Approximate values from a learned model (not simulated directly)

With ML-HSE06, on the structure from r2SCAN, we obtain for Mn2HfO6 (space group P-31m) an electronic part of the relative permittivity (ε<sub>el</sub>) of 6.2.